MgAsSe3 in bilayer form by ML-r²SCAN+rVV10 (remark: this method failed a lab check) => work of separation 0.242 J/m^2
bilayer VCoSe4 by ML-r²SCAN+rVV10 (remark: this method failed a lab check) => work of separation 0.392 J/m^2
CuBiP2Se6 bilayer (space group No. 148) by ML-r²SCAN+rVV10 (remark: this method failed a lab check) => work of separation 0.271 J/m^2
HfNbS4 in bilayer form by ML-r²SCAN+rVV10 (remark: this method failed a lab check) => work of separation 0.325 J/m^2
AuI in bilayer form by ML-r²SCAN+rVV10 (remark: this method failed a lab check) => work of separation 0.262 J/m^2
RhSb2S4Cl in bilayer form by ML-r²SCAN+rVV10 (remark: this method failed a lab check) => work of separation 0.388 J/m^2
bilayer Bi2SeO6 by ML-r²SCAN+rVV10 (remark: this method failed a lab check) => work of separation 0.495 J/m^2
Ti3V2 in bilayer form by ML-r²SCAN+rVV10 (remark: this method failed a lab check) => work of separation 0.378 J/m^2